Estimates, from a fitted model

# ML-estimated mean atomic volume [Å³]; ML-estimated formation enthalpy [eV/atom]; ML-estimated heat conductivity [W/(cm K)]
Eu3Al12Rh3.8Co0.2 is 17.5 -0.74 0.069
ZrSnC2 is 15.3 -0.15 0.199
Cs2Cd2S3O12 (P2_13, No. 198) is 15.9 -1.78 0.0130
NiMn2Ba2As2O2 is 19.1 -1.53 0.0217
BeAg2Ge4H8O14 is 11.2 -1.46 0.0142
Ta6S12W is 18.5 -1.17 0.0439
PtKC3N3 is 18.9 -0.05 0.0239
GeH11Rb5NO is 17.3 -0.46 0.0073
Ta2CaK2O7 is 14.1 -3.00 0.0213
Zn4V2SiBr2O16 is 13.9 -1.63 0.0166
NaTbH2C2SeO9 (P2_1/c, No. 14) is 11.8 -1.82 0.0129
Al3ErB4S12 is 19.2 -1.03 0.0194
CuHoO2 is 15.2 -2.66 0.060
FeAgSe2S6 is 23 -0.17 0.0135
Tl3B6IrO12 is 13.1 -2.06 0.0197
Br2H5ClO4 is 14.0 -0.36 0.0108
MgZn2Cu is 15.0 -0.15 1.31
BeRbP3O9 is 14.2 -2.60 0.0191
Cu4MgEr is 15.5 -0.24 0.404
FeAlDy3Se7 is 23 -1.58 0.0094
Nb4.25W0.75Mo6 is 16.4 -0.10 1.06
LiEuAs is 23 -1.20 0.0283
Nd6S4IN3 is 23 -2.09 0.0178
TaK5O8N8 is 16.4 -0.98 0.0107